Surrogate-model predictions

We ran surrogate r2SCAN+rVV10 on a Mo2GaC(0001)/CaGeN2(101) junction (remark: this method failed a lab check: work of separation) and found that its work per unit area to separate the interface into two free surfaces is 2.8 J/m2. We ran surrogate r2SCAN+rVV10 on Ce(001) deposited on PbF2(110) (fluorite structure) (remark: this method failed a lab check: a work of adhesion's change between two substrates) and found that its reversible work per unit area to separate the interface into two free surfaces is 2.5 J/m2. When a FeCo(110)/Ni3Ge(100) junction is calculated with surrogate r2SCAN+rVV10, the work per unit area to separate the interface into two free surfaces is 4.6 J/m2. When a MnPt(001)/rhombohedral InSe(0001) junction is calculated with surrogate r2SCAN+rVV10 (remark: this method failed a lab check: work of separation), the work per unit area to separate the interface into two free surfaces is 1.3 J/m2. We ran surrogate r2SCAN+rVV10 on P-3m1 PtSe2(0001) on P-3m1 TiSe2(0001) and found that its work per unit area to separate the interface into two free surfaces is 0.4 J/m2. When Fm-3m RbF(100) on P21/c Ca3WO6(001) is calculated with surrogate r2SCAN+rVV10, the work per unit area to separate the interface into two free surfaces is 1.1 J/m2. When a Nb3Ge(110)/LaZn(110) junction is calculated with surrogate r2SCAN+rVV10, the work per unit area to separate the interface into two free surfaces is 3 J/m2. We ran surrogate r2SCAN+rVV10 on an YCu5(0001)/CaZn2As2(0001) junction (remark: this method failed a lab check: work of separation) and found that its work per unit area to separate the interface into two free surfaces is 1.8 J/m2. When an Ir3Si(001)/Ta3N5(110) junction is calculated with surrogate r2SCAN+rVV10 (remark: this method failed a lab check: work of separation), the work per unit area to separate the interface into two free surfaces is 2.6 J/m2. When Pbcn W2C(101) on Cmcm CaAg(010) is calculated with surrogate r2SCAN+rVV10, the work per unit area to separate the interface into two free surfaces is 2.7 J/m2. We ran surrogate r2SCAN+rVV10 on a Hf(0001)/GeSb2Te4(0001) junction (remark: this method failed a lab check: work of separation) and found that its work per unit area to separate the interface into two free surfaces is 1.9 J/m2. When an AuSn(10-10)/Ca(100) junction is calculated with surrogate r2SCAN+rVV10, the work per unit area to separate the interface into two free surfaces is 2.2 J/m2. We ran surrogate r2SCAN+rVV10 on P63mc AlN(10-10) on P-3m1 MgCl2(0001) and found that its work per unit area to separate the interface into two free surfaces is 0.3 J/m2. When P63/mmc ZrNi3(10-10) on Pnma MoGe2(100) is calculated with surrogate r2SCAN+rVV10, the work per unit area to separate the interface into two free surfaces is 3.7 J/m2. We ran surrogate r2SCAN+rVV10 on an Au(110)/TmMg(100) junction and found that its work per unit area to separate the interface into two free surfaces is 3.8 J/m2. When a TaS2(0001)/BaMg2Sb2(0001) junction is calculated with surrogate r2SCAN+rVV10 (remark: this method failed a lab check: work of separation), the work per unit area to separate the interface into two free surfaces is 0.8 J/m2.